ML-r²SCAN predicts that the (111) surface plane of strontium nitride (space group Ia-3) has an ionization potential (IP) of 1.99 eV.

ML-r²SCAN predicts that Y10PtRh4Au (space group P-6m2) has an elastic shear modulus of 18.8 GPa.

ML-r²SCAN predicts that a neutral K vacancy in Fr2KSb (space group Cc) (K-rich) has an E_form of 1.12 eV.

ML-r2SCAN+U+rVV10 predicts that Cl6Co3F4Ni2O10Sn10 (space group I-4) has a conduction-band effective mass of 5.3 m₀.